Estimated by a model fitted to DFT

At the ML-predicted HSE06 level, an Al_Ga substitution paired with gallium replacing an oxygen atom in β-Ga2O3 shows a binding energy (positive if they attract) (Fermi level at the conduction band's bottom) of -0.18 eV.

According to estimated HSE06, Ca on Hf's site next to Ca on Hf's site in m-HfO2 has a Fermi-level-dependent binding energy at the host's own trapped hole's level of 0.81 eV.